Estimates, from a fitted model

For each compound: ML-estimated ε_∞; ML-estimated Debye characteristic temperature [kelvin]
LaMgBi4AsO7 is 6.5, 251
Zr3O3N2 is 5.9, 546
ZrCr2HgTe6 is 15.0, 173
DyNdS3 (space group Pnma, no. 62) is 7.0, 288
LiCdAs (space group F-43m, no. 216) is 10.9, 299
GaSb0.1P0.9 is 9.6, 413
Nd6Ge2PdO14 is 3.96, 384
Mo6Cr3O16 is 7.0, 570